These calculated values have been blurred a little, so none is exact

Si, substitutional Sn atom complexed with a substitutional In atom / approximate HSE06 / binding energy (positive if they attract) (between neutral defects): 0.21 eV
α-quartz SiO2, interstitial Na complexed with a C-on-O substitution / approximate HSE06 (remark: the host may rearrange around Na_i(-1)) / binding energy (positive if they attract) (Fermi level at the conduction band's bottom): 1.26 eV
orthorhombic HfO2 (space group No. 29), Sc-on-Hf substitution complexed with a La-on-Hf substitution / approximate HSE06 / binding energy (positive if they attract) (La_Hf(-1) + Sc_Hf(-1) → La_Hf–Sc_Hf(-2)): 0.11 eV
GaN, Ga vacancy complexed with a Zn-on-Ga substitution / approximate HSE06 (remark: Zn_Ga–v_Ga can rearrange into a lower defect) / binding energy (positive if they attract) (Fermi level at mid-gap): -0.03 eV
monoclinic InGaZnO4 (space group No. 10), interstitial H complexed with a Si-on-Ga substitution, modeled as an ordered alloy / approximate HSE06 / binding energy (positive if they attract) (between neutral defects): -0.38 eV
beta-Ga2O3 (space group No. 12), S-on-O substitution complexed with a Ge-on-Ga substitution / approximate HSE06 / binding energy (positive if they attract) (Ge_Ga(+1) + S_O(+2) → Ge_Ga–S_O(+3)): -0.88 eV
monoclinic ordered Hf0.5Zr0.5O2 (space group No. 7), La-on-Zr substitution complexed with a F-on-O substitution, modeled as an ordered alloy / approximate HSE06 (remark: F_O–La_Zr(-2) has rearranged away from the named sites; the host may rearrange around F_O–La_Zr(-2)) / binding energy (positive if they attract) (F_O(-1) + La_Zr(-1) → F_O–La_Zr(-2)): 0.47 eV
zinc-blende GaAs (space group F-43m), Se on As's site next to Si on As's site / approximate HSE06 / binding energy (positive if they attract) (Fermi level at the valence band's top): 0.21 eV
4H-SiC, interstitial O complexed with an Al-on-Si substitution / approximate HSE06 / binding energy (positive if they attract) (Fermi level at the conduction band's bottom): -0.83 eV
rhombohedral LaAlO3 (space group R-3c), Si on Al's site next to interstitial H / approximate HSE06 (remark: Si_Al–H_i(+2) is lower with its parts further apart) / binding energy (positive if they attract) (Si_Al(+1) + H_i(+1) → Si_Al–H_i(+2)): -0.19 eV
ZnSe, Zn vacancy complexed with a Se vacancy / approximate HSE06 / binding energy (positive if they attract) (between neutral defects): 3.11 eV
β-Si3N4 (space group P63/m), B on Si's site next to interstitial O / approximate HSE06 (remark: B_Si–O_i(0) can rearrange into a lower defect; B_Si–O_i can rearrange into a lower defect) / binding energy (positive if they attract) (between neutral defects): 1.02 eV
bixbyite In2O3, Ga-on-In substitution complexed with an Al-on-In substitution / approximate HSE06 / binding energy (positive if they attract) (Al_In(+1) + Ga_In(0) → Al_In–Ga_In(+1)): -0.6 eV
2H-MoS2, O-on-S substitution complexed with a N-on-S substitution / approximate HSE06 (remark: N_S–O_S(0) has its parts in two layers) / binding energy (positive if they attract) (N_S(0) + O_S(0) → N_S–O_S(0)): -0.04 eV
monoclinic ZrO2 (space group P21/c), Mg on Zr's site next to interstitial H / approximate HSE06 / binding energy (positive if they attract) (Mg_Zr(-2) + H_i(-1) → Mg_Zr–H_i(-3)): 0.14 eV
ZnTe (space group F-43m), N on Te's site next to N on Te's site / approximate HSE06 (remark: the host may rearrange around N_Te–N_Te(+2)) / binding energy (positive if they attract) (N_Te(-1) + N_Te(-1) + 4 h⁺ → N_Te–N_Te(+2)): 2.13 eV
InP, Se-on-P substitution complexed with an O-on-P substitution / approximate HSE06 (remark: the host may rearrange around O_P–Se_P(0)) / binding energy (positive if they attract) (O_P(0) + Se_P(+1) + e⁻ → O_P–Se_P(0)): 0.12 eV